Estimated by a model fitted to DFT

Crystal  Functional  Remark  Ideal work of separation [J/m²]
Fm-3m VN(100) on Pnnm RuP2(010)  ML-predicted r2SCAN+rVV10  this method failed a lab check: work of separation  1.7
hexagonal niobium diboride (0001) covered by hexagonal aluminum diboride (10-11)  ML-predicted r2SCAN+rVV10  -  4.7
tetragonal cobalt distannide (101) covered by β-Mo2N (001)  ML-predicted r2SCAN+rVV10  -  2.3
tetragonal BaZrN2 (001) covered by tetragonal lead titanate (210)  ML-predicted r2SCAN+rVV10  -  1.8
hexagonal Zr3Al3C5 (0001) covered by hexagonal Hf5Al3N (10-10)  ML-predicted r2SCAN+rVV10  -  2.6
W-ended tungsten carbide (0001) (tungsten carbide type)–Al3Sc (111) interface  ML-predicted r2SCAN+rVV10  this method has passed no lab check, and failed one on pairs that react  4
P63/mmc Be(0001) on P63/mcm Hf5Ge3(0001)  ML-predicted r2SCAN+rVV10  -  2.7
cubic MgAg (100) covered by cubic V3Ge (111)  ML-predicted r2SCAN+rVV10  -  2.6
P63/mmc Ta4AlC3(0001) on Fm-3m KI(110)  ML-predicted r2SCAN+rVV10  this method failed a lab check: work of separation  0.5
cubic hafnium oxide (110) covered by cubic zinc diselenide (110)  ML-predicted r2SCAN+rVV10  -  0.5
rhombohedral barium titanate (11-20) covered by orthorhombic Ir2Si (100)  ML-predicted r2SCAN+rVV10  this method failed a lab check: work of separation  1.4
sodium chloride (110) (rock salt type)–nickel (001) interface  ML-predicted r2SCAN+rVV10  this method failed a lab check: a work of adhesion's change between two substrates  0.7
trigonal discandium carbide (0001) covered by hexagonal technetium (0001)  ML-predicted r2SCAN+rVV10  -  3.9
Pnma NaMgF3(001) on I-4 BAsO4(100)  ML-predicted r2SCAN+rVV10  -  0.5
rhombohedral calcium hexafluoroplatinate (01-12) covered by hexagonal Pt2B (10-10)  ML-predicted r2SCAN+rVV10  this method failed a lab check: work of separation  0.9
orthorhombic Hf3AlN (001) covered by tetragonal titanium hydride (112)  ML-predicted r2SCAN+rVV10  -  3